Q: What does ML-r2SCAN+rVV10 with HSE06 band edges give for germanium on the calcium site (GeCa) in rhombohedral Ba3CaGe2S8 in R3m, no. 160 (under the most favorable growth conditions for the defect) (remark: further charges may be stable)?
A: The formation energy with Fermi level in mid gap is 0.44 eV.

Q: What does ML-r2SCAN+rVV10 with HSE06 band edges give for a chlorine-on-selenium substitution (ClSe) in tetragonal Rb4As4Se5 in P4/nmm, no. 129 (under the most favorable growth conditions for the defect) (remark: further charges may be stable)?
A: The formation energy with Fermi level in mid gap is 1.12 eV.

Task: estimate the ML-r2SCAN with HSE06 band edges result for a vacancy on the silver sublattice (VAg) in monoclinic Ag2SnSe3 in Cc, no. 9 (under the most favorable growth conditions for the defect) (remark: further charges may be stable).
Answer: formation energy with Fermi level in mid gap 0.48 eV

Q: What does ML-r2SCAN+rVV10 with HSE06 band edges give for silver on the aluminum site (AgAl) in chalcopyrite AgAlTe2 (under the most favorable growth conditions for the defect) (remark: further charges may be stable)?
A: The formation energy with Fermi level in mid gap is 0.37 eV.

Q: What does ML-r2SCAN with HSE06 band edges give for a magnesium-on-lanthanum substitution (MgLa) in rhombohedral ZnLaAsSe in R3m, no. 160 (under the most favorable growth conditions for the defect) (remark: further charges may be stable)?
A: The formation energy with Fermi level in mid gap is 0.97 eV.

Task: estimate the ML-r2SCAN+rVV10 with HSE06 band edges result for a lanthanum-on-calcium substitution (LaCa) in tetragonal CaAl2Te4 in P4/nbm, no. 125 (under the most favorable growth conditions for the defect) (remark: further charges may be stable).
Answer: formation energy with Fermi level in mid gap -0.24 eV

Task: estimate the ML model of the study of a defect (r2SCAN, against HSE06's band edges) result for the hydrogen interstitial (H_i) in rhombohedral ordered Cd0.5Zn0.5Te in R3m, no. 160 (remark: further charges may be stable).
Answer: defect's formation energy in mid-gap, under the growth that favours it 2.00 eV

Task: estimate the ML model of the study of a defect (r2SCAN, against HSE06's band edges) result for the lithium interstitial (Li_i) in orthorhombic MgSiAsP in I212121, no. 24 (remark: further charges may be stable).
Answer: defect's formation energy in mid-gap, under the growth that favours it 0.53 eV

Q: What does an ML model of the study of a defect (r2SCAN, against HSE06's band edges) give for a lithium-on-cadmium substitution (LiCd) in monoclinic CuCd2GaS4 in P2, no. 3 (remark: further charges may be stable)?
A: The defect's formation energy in mid-gap, under the growth that favours it is 0.15 eV.

Q: What does ML-r2SCAN+rVV10 with HSE06 band edges give for zinc on the selenium site (ZnSe) in hexagonal ZnSe in P63mc, no. 186 (under the most favorable growth conditions for the defect) (remark: further charges may be stable)?
A: The formation energy with Fermi level in mid gap is 2.65 eV.

Task: estimate the ML-r2SCAN with HSE06 band edges result for a vacancy on the oxygen sublattice (VO) in orthorhombic Mg14ZnPtO16 in Pmmm, no. 47 (under the most favorable growth conditions for the defect) (remark: further charges may be stable).
Answer: formation energy with Fermi level in mid gap 3.23 eV

Task: estimate the ML-r2SCAN with HSE06 band edges result for indium on the radium site (InRa) in orthorhombic RaIn2O4 in Pnma, no. 62 (under the most favorable growth conditions for the defect) (remark: further charges may be stable).
Answer: formation energy with Fermi level in mid gap -0.02 eV

Task: estimate the ML model of the study of a defect (r2SCAN, against HSE06's band edges) result for the hydrogen interstitial (H_i) in tetragonal Ga2SiSe in I-42d, no. 122 (remark: further charges may be stable).
Answer: defect's formation energy in mid-gap, under the growth that favours it 1.65 eV

Q: What does ML-r2SCAN with HSE06 band edges give for Ga vacancy in FeGa2N3 in Cmc21 (in the growth that favours it most) (remark: further charges may be stable)?
A: The formation energy with Fermi level in mid gap is 6.00 eV.

Task: estimate the ML-r2SCAN with HSE06 band edges result for a vacancy on the rubidium sublattice (VRb) in monoclinic RbAgIn2Te4 in C2/c, no. 15 (under the most favorable growth conditions for the defect) (remark: further charges may be stable).
Answer: formation energy with Fermi level in mid gap 0.27 eV

Task: estimate the ML model of the study of a defect (r2SCAN, against HSE06's band edges) result for interstitial Ag in SiC in F-43m (remark: further charges may be stable).
Answer: defect's formation energy in mid-gap, under the growth that favours it 8.32 eV

Task: estimate the ML-r2SCAN with HSE06 band edges result for Ca vacancy in Ca2In2O5 in Pnma (in the growth that favours it most) (remark: further charges may be stable).
Answer: formation energy with Fermi level in mid gap 2.35 eV

Task: estimate the ML-r2SCAN+rVV10 with HSE06 band edges result for the mercury self-interstitial (Hg_i) in monoclinic MgHg2Te3 in Cc, no. 9 (under the most favorable growth conditions for the defect) (remark: further charges may be stable).
Answer: formation energy with Fermi level in mid gap 0.96 eV

Q: What does ML-r2SCAN with HSE06 band edges give for the oxygen self-interstitial (O_i) in trigonal YRhNpO6 in P-31c, no. 163 (under the most favorable growth conditions for the defect) (remark: further charges may be stable)?
A: The formation energy with Fermi level in mid gap is 2.13 eV.

Task: estimate the ML-r2SCAN with HSE06 band edges result for the magnesium self-interstitial (Mg_i) in monoclinic Mg2InO4 in P21, no. 4 (under the most favorable growth conditions for the defect) (remark: further charges may be stable).
Answer: formation energy with Fermi level in mid gap 1.79 eV

Q: What does ML-r2SCAN with HSE06 band edges give for iron on the aluminum site (FeAl) in rhombohedral FeAlSe3 in R32, no. 155 (under the most favorable growth conditions for the defect) (remark: further charges may be stable)?
A: The formation energy with Fermi level in mid gap is 0.23 eV.

Task: estimate the ML-r2SCAN with HSE06 band edges result for a fluorine-on-oxygen substitution (FO) in triclinic NaLiCO3 in P1, no. 1 (under the most favorable growth conditions for the defect) (remark: further charges may be stable).
Answer: formation energy with Fermi level in mid gap 2.28 eV

Task: estimate the ML model of the study of a defect (r2SCAN, against HSE06's band edges, with one trapped carrier's self-interaction removed) result for W on Ta's site in LuTaO4 in P2/c (remark: further charges may be stable).
Answer: defect's formation energy in mid-gap, under the growth that favours it -0.41 eV

Q: What does ML-r2SCAN with HSE06 band edges give for Ni on Sc's site in CuScS2 in P3m1 (in the growth that favours it most) (remark: further charges may be stable)?
A: The formation energy with Fermi level in mid gap is 0.58 eV.

Task: estimate the ML-r2SCAN with HSE06 band edges result for Se on F's site in BaSr3F8 in Pm-3m (in the growth that favours it most) (remark: further charges may be stable).
Answer: formation energy with Fermi level in mid gap 3.47 eV

Task: estimate the ML-r2SCAN with HSE06 band edges result for the arsenic self-interstitial (As_i) in trigonal FeAsP in P321, no. 150 (under the most favorable growth conditions for the defect) (remark: further charges may be stable).
Answer: formation energy with Fermi level in mid gap 4.66 eV

Task: estimate the ML model of the study of a defect (r2SCAN, against HSE06's band edges, with one trapped carrier's self-interaction removed) result for the hydrogen interstitial (H_i) in monoclinic TaON in P21/c, no. 14 (remark: further charges may be stable).
Answer: defect's formation energy in mid-gap, under the growth that favours it 0.72 eV

Task: estimate the ML-r2SCAN+rVV10 with HSE06 band edges result for sulfur on the mercury site (SHg) in tetragonal ordered Mg0.5Hg0.5S in I-42d, no. 122 (under the most favorable growth conditions for the defect) (remark: further charges may be stable).
Answer: formation energy with Fermi level in mid gap 1.99 eV

Task: estimate the ML-r2SCAN+rVV10 with HSE06 band edges result for a manganese-on-boron substitution (MnB) in monoclinic Cu2B2SeS3 in C2, no. 5 (under the most favorable growth conditions for the defect) (remark: further charges may be stable).
Answer: formation energy with Fermi level in mid gap 0.46 eV

Task: estimate the ML-r2SCAN with HSE06 band edges result for Ca vacancy in Ca2GeS4 in Pnma (in the growth that favours it most) (remark: further charges may be stable).
Answer: formation energy with Fermi level in mid gap 1.41 eV

Q: What does ML-r2SCAN with HSE06 band edges give for a nickel-on-boron substitution (NiB) in orthorhombic SrB2O4 in Pbcn, no. 60 (under the most favorable growth conditions for the defect) (remark: further charges may be stable)?
A: The formation energy with Fermi level in mid gap is 1.72 eV.

Q: What does ML-r2SCAN with HSE06 band edges give for the nitrogen self-interstitial (N_i) in monoclinic ordered Sc0.25Al0.75N in Cm, no. 8 (under the most favorable growth conditions for the defect) (remark: further charges may be stable)?
A: The formation energy with Fermi level in mid gap is 4.16 eV.